Machine-learning estimates, not calculations

1. c-silicon, F_Si-Sn_Si pair: estimated HSE06 binding energy (positive if they attract) (Fermi level at the conduction band's bottom) 0.9 eV
2. 4H-silicon carbide (space group P6₃mc), N_Si-Ti_Si pair: surrogate HSE06 binding energy (positive if they attract) (N_Si(+1) + Ti_Si(0) → N_Si–Ti_Si(+1)) 0.32 eV
3. monoclinic hafnium oxide, defect pair of Y incorporated on the Hf sublattice and a vanadium interstitial defect: ML-HSE06 binding energy (positive if they attract) (Fermi level at mid-gap) 0.7 eV
4. CuAu-I ordered GaInAs₂, Te_As-Y_Ga pair, ordered alloy phase: ML-HSE06 binding energy (positive if they attract) (Te_As(+1) + Y_Ga(0) → Te_As–Y_Ga(+1)) 0.03 eV
5. wurtzite gallium nitride, Zn_Ga-Niᵢ pair: ML-predicted HSE06 binding energy (positive if they attract) (Zn_Ga(-1) + Ni_i(0) → Zn_Ga–Ni_i(-1)) 0.34 eV
6. monoclinic IGZO (InGaZnO₄) (space group P2/m), V_In-Oᵢ pair, ordered alloy phase: surrogate HSE06 binding energy (positive if they attract) (between neutral defects) 1.67 eV
7. hexagonal La2O3 (space group P-3m1), Li on La's site next to Zn on La's site: estimated HSE06 binding energy (positive if they attract) (Li_La(0) + Zn_La(0) → Li_La–Zn_La(0)) 0.83 eV
8. zinc-blende indium phosphide (space group F4̄3m), Hf_In-P_In pair: ML-estimated HSE06 binding energy (positive if they attract) (Hf_In(+1) + P_In(0) → Hf_In–P_In(+1)) 0.27 eV
9. monoclinic zirconia, Cᵢ-Hᵢ pair: ML-predicted HSE06 binding energy (positive if they attract) (C_i(-2) + H_i(-1) → C_i–H_i(-3)) 0.22 eV
10. tetragonal hafnium silicate (HfSiO₄) (space group I4₁/amd), Mn_Si-Y_Si pair: ML-HSE06 binding energy (positive if they attract) (between neutral defects) 1.37 eV
11. wurtzite BeO (space group P63mc), Na on Be's site next to P on Be's site: ML-predicted HSE06 binding energy (positive if they attract) (Fermi level at mid-gap) 0.86 eV
12. monoclinic HZO (HfZrO₄) (space group Pc), Al_Hf-Re_Zr pair, ordered alloy phase: estimated HSE06 binding energy (positive if they attract) (Al_Hf(-1) + Re_Zr(-2) → Al_Hf–Re_Zr(-3)) -0.09 eV
13. zinc-blende CdTe (space group F-43m), F on Te's site next to a vacancy of Te: surrogate HSE06 binding energy (positive if they attract) (F_Te(+1) + v_Te(0) → F_Te–v_Te(+1)) 0.51 eV
14. rutile germanium dioxide (space group P4₂/mnm), Ga_O-Zn_Ge pair: ML-predicted HSE06 binding energy (positive if they attract) (Ga_O(+1) + Zn_Ge(-2) → Ga_O–Zn_Ge(-1)) 1.57 eV
15. β-silicon nitride, defect pair of Al incorporated on the Si sublattice and a vanadium interstitial defect: estimated HSE06 binding energy (positive if they attract) (Al_Si(-1) + vanadium_i(0) → Al_Si–vanadium_i(-1)) 0.21 eV
16. h-BN (space group P63/mmc), In on B's site next to P on N's site: surrogate HSE06 binding energy (positive if they attract) (In_B(0) + P_N(0) → In_B–P_N(0)) 0.45 eV
17. β-Ga2O3 (space group C2/m), S on O's site next to interstitial Be: ML-HSE06 binding energy (positive if they attract) (S_O(+2) + Be_i(+2) → S_O–Be_i(+4)) -0.94 eV
18. tetragonal SrTiO3 (space group I4/mcm), Zn on Sr's site next to a vacancy of Sr: ML-HSE06 binding energy (positive if they attract) (Zn_Sr(0) + v_Sr(-2) → Zn_Sr–v_Sr(-2)) 0.05 eV
19. cubic BAs (space group F-43m), interstitial Cr next to interstitial H: surrogate HSE06 binding energy (positive if they attract) (Cr_i(+1) + H_i(-1) → Cr_i–H_i(0)) 1.56 eV
20. zinc-blende SiGe, P_Si-Liᵢ pair, ordered alloy phase: ML-predicted HSE06 binding energy (positive if they attract) (P_Si(+1) + Li_i(+1) → P_Si–Li_i(+2)) -0.4 eV
21. anatase (titanium dioxide), Sr_Ti-V_Ti pair: ML-predicted HSE06 binding energy (positive if they attract) (Sr_Ti(0) + v_Ti(0) → Sr_Ti–v_Ti(0)) 1.56 eV
22. 2H-tungsten diselenide, Ga_Se-P_Se pair: surrogate HSE06 binding energy (positive if they attract) (between neutral defects) 0.79 eV
23. wurtzite AlN (space group P63mc), Be on Al's site next to Se on N's site: estimated HSE06 binding energy (positive if they attract) (Be_Al(0) + Se_N(+3) → Be_Al–Se_N(+3)) 2.26 eV
24. cubic diamond (carbon), Be_C-Kᵢ pair: ML-predicted HSE06 binding energy (positive if they attract) (Be_C(0) + K_i(+1) → Be_C–K_i(+1)) 2.2 eV
25. diamond-cubic germanium (space group Fd3̄m), Liᵢ-Liᵢ pair: estimated HSE06 binding energy (positive if they attract) (Li_i(+1) + Li_i(+1) → Li_i–Li_i(+2)) -0.24 eV
26. alpha-alumina (space group R3̄c), Ca_Al-Nᵢ pair: estimated HSE06 binding energy (positive if they attract) (Ca_Al(+1) + N_i(+2) → Ca_Al–N_i(+3)) 0.68 eV
27. bixbyite yttrium oxide, F_O-P_O pair: ML-predicted HSE06 binding energy (positive if they attract) (between neutral defects) 2.93 eV
28. wurtzite zinc oxide (space group P6₃mc), Niᵢ-Niᵢ pair: surrogate HSE06 binding energy (positive if they attract) (Ni_i(0) + Ni_i(+1) → Ni_i–Ni_i(+1)) 0.3 eV
29. sinoite (disilicon dinitride oxide), Re_Si-Zr_Si pair: ML-HSE06 binding energy (positive if they attract) (Re_Si(-1) + Zr_Si(-2) → Re_Si–Zr_Si(-3)) -0.02 eV
30. zinc-blende GaSb (space group F-43m), Ga on Sb's site next to Sr on Ga's site: ML-estimated HSE06 binding energy (positive if they attract) (Ga_Sb(0) + Sr_Ga(-1) + h⁺ → Ga_Sb–Sr_Ga(0)) 0.62 eV
31. bixbyite In2O3 (space group Ia-3), Hf on In's site next to Sn on In's site: ML-predicted HSE06 binding energy (positive if they attract) (Hf_In(+1) + Sn_In(+1) → Hf_In–Sn_In(+2)) -0.34 eV
32. Cu2O (space group Pn-3m), C on O's site next to F on O's site: ML-predicted HSE06 binding energy (positive if they attract) (C_O(0) + F_O(+1) → C_O–F_O(+1)) 0.1 eV